Estimates, from a fitted model

For each compound: ML-estimated energy gap [eV]; ML-estimated incompressibility [GPa]; ML-estimated total thermal conductivity [W/(cm K)]
C₄CuFeN₄: 3.2 45 0.0375
Cu3NbS2.01Se1.99: 2.3 42 0.0294
In1.05Cu0.34Se2.66: 1.0 40 0.0160
Tb₀.₄Ho₀.₆H₃O₃: 5.5 74 0.0248
Rb₁.₉₈K₀.₀₂Hg₃Se₄: 1.9 23 0.00361
Al0.9In0.1P: 2.5 90 0.183
Ba₂NaNb₃O₁₀: 3.4 110 0.0150
As₃Cd₃Y: 0.57 58 0.0223
O₁₁Ta₂Tl₄ (P1̄, triclinic): 2.4 150 0.0315
O₁₂P₄PtSr: 3.3 44 0.0231
CaMgO₁₀Si₄: 7.8 130 0.0292
Ba0.8Pt1.2As2Se5: 1.1 31 0.0088
GdO2: 5.0 160 0.053
SnSb₁.₇Bi₀.₃Te₄: 0.31 33 0.0064
Sr₀.₄Pb₀.₆Se: 1.4 45 0.0095
BiNaP₂S₆: 2.0 26 0.0092